ML-r2SCAN+rVV10 gives a CuAu (101) coating on BaO-terminated cubic perovskite-structured BaZrO₃ (001) (remark: this method failed a lab check) an ideal work of separation (W_sep) of 0.80 J/m².